Machine-learning estimates, not calculations

* α-beryllium oxide, nearest-neighbor Mg(Be)–H(i) pair: ML-estimated HSE06 binding energy Eb (energy released on pairing) for Mg(Be)× + H(i)• → (Mg(Be)–H(i))• 0.21 eV
* corundum (alumina), nearest-neighbor Li(Al)–Si(Al) pair: estimated HSE06 binding energy Eb (energy released on pairing) for Li(Al)′′ + Si(Al)′ → (Li(Al)–Si(Al))′′′ -0.32 eV